According to ML-DFT (r2SCAN), paired Hf-on-Ti and Ti-on-Hf antisites in Hf7TiO16 (P1) (charge: 0) has an energy to exchange two nearby atoms of -0.2 eV.
At the ML-HSE06 + spin-orbit coupling level, YAg3Se3 (P-31m) shows a mean electron mass of 0.19 electron masses.
At the ML-DD-RSH-CAM with spin-orbit coupling level, K2Cu2ThS4 (C2/m) shows an estimated band gap of 2.7 eV.
At the ML-DFT (r2SCAN) level, Fe3Co (Pm-3n) (remark: without LO-TO splitting) shows a top optical phonon of 321 cm⁻¹.
At the ML model of the study of adsorption in HSE06+D4 (starting from r²SCAN's structures) level, the (001) surface of Ta2MoN (P21/c) shows an adsorption energy of CO by HSE06+D4 of -2.2 eV.
According to ML-r²SCAN+rVV10, amorphous hafnium-silicon-antimony-tellurium (28 at.% Hf, 10 at.% Si, 13 at.% Sb and 49 at.% Te) (remark: a learned potential made the glass) has a Young's modulus of 36 GPa.
According to ML-r²SCAN+rVV10, amorphous Ti68Ge32 oxide (remark: a learned potential made the glass) has a Young's modulus of 94 GPa.
According to ML-r²SCAN+rVV10 with HSE06 band edges, a Ti3C2Cl2 contact to single-layer BiOCl (remark: this method failed a lab check) has an electron barrier of 0.0 eV.
According to ML-DFT (r2SCAN), the interface between AlSi and a-HfO2 (remark: a learned potential made the glass) has a unrelaxed work of separation of 2.4 J/m².
At the ML-DFT (r2SCAN) level, NdTi2Ag3Sb6 (C2/c) (remark: 4f levels left out) shows an estimated band gap of 0.0 eV.
According to ML-r²SCAN with hybrid band edges, an a-Sm0.6Ga0.4O1.5/single-layer MoS2 gate stack (remark: a learned potential made the glass; this method failed a lab check; 4f levels left out) has an electron barrier of 2.6 eV.
At the ML-G0W0 with spin-orbit coupling level, Ba(BF4)2 (barium tetrafluoroborate) (P-4n2) shows an estimated band gap of 11.3 eV.
According to ML-DFT (r2SCAN), the (112) NaAg15Al16Te8S24 surface (P1) has a surface energy of 0.5 J/m².
At the ML-r²SCAN+rVV10 level, SnO2 (110) (P42/mnm) with a PrMg2 (110) (Fd-3m) overlayer (remark: this method failed a lab check) shows a work of separation of 3.3 J/m².
At the ML-DFT (r2SCAN) level, the (101) Mg14AgAl surface (P4/mmm) shows a work function of 3.7 eV.
According to ML-DFT-PBEsol, the (0001) Ca2Gd2O5 surface (P63/mmc) has a surface energy of 0.6 J/m².